Crystal; Space group; Method; Elastic stiffness C33 [GPa]
monoclinic Mn3FeHg2F12; C2/c, #15; ML-r²SCAN+U; 95
tetragonal Ti12PtAl3; P4/mmm, #123; ML-r²SCAN; 174
triclinic MgSr2(PO4)2F2; P-1, #2; ML-r²SCAN+U; 128
tetragonal BeB2S4; I-42m, #121; ML-r²SCAN; 186